A fitted model's guesses for known or invented materials (not first-principles results):

ML-r2SCAN+rVV10 with HSE06 band edges gives the LuMg(100)/MgTe(101̄0) contact (remark: this method failed a lab check) an electron injection barrier of 0.9 eV. ML-DFT-r2SCAN predicts that MgTaHO₃F₂ in Cmc2₁ has a bulk elastic modulus of 79 GPa. ML-DFT-r2SCAN gives Ca6Mg9In9Ga2Ag2 in Immm a formation energy of -0.3 eV per atom. ML-G0W0 with spin-orbit coupling predicts that Ba₂BeOSe₂ in Imm2 has an estimated energy band gap of 3.6 eV. ML-DFT-r2SCAN gives a neutral vacancy on the iron sublattice (VFe) in Fe-Al-Be compound Fe₂AlBe₂ in Cmmm (at the Fe-rich extreme) an E_form of 1.4 eV. ML-r2SCAN+U gives FeMoF₅ (iron molybdenum fluoride) in C2/c (remark: without LO-TO splitting) an ω_max(Γ) of 590 cm^-1. ML-DFT-r2SCAN gives In6WO12 in R-3 an εs of 36. ML-r2SCAN with HSE06's shift gives amorphous Si₀.₇₂Zr₀.₂₂Mg₀.₀₆O₀.₆₁N₀.₈₈ (remark: a learned potential made the glass; this method failed a lab check) an estimated Tauc bandgap Eg of 3.7 eV. ML-r2SCAN+rVV10 predicts that Ba₉Zr₆Se₇S₁₄ in Pmmn has an estimated energy band gap of 0.9 eV. ML-DFT-HSE06 predicts that a vacancy on the germanium sublattice (VGe) in Cd₂GeSe₄ in Pnma (remark: further charges may be stable) has a (+1/0) charge transition level above the VBM of 1.0 eV. ML-HSE06 with spin–orbit coupling gives an In₀.₁₈₇₅Al₀.₈₁₂₅P/In₀.₇₅Ga₀.₂₅As₀.₃₇₅P₀.₆₂₅ heterostructure, strained to Ge (110) (remark: this method failed a lab check) a valence-band edge of In₀.₁₈₇₅Al₀.₈₁₂₅P above that of In₀.₇₅Ga₀.₂₅As₀.₃₇₅P₀.₆₂₅ of -0.8 eV. ML-DFT-r2SCAN predicts that Mn5Pd4Ga3 in P4/mmm has an estimated energy band gap of 0.0 eV.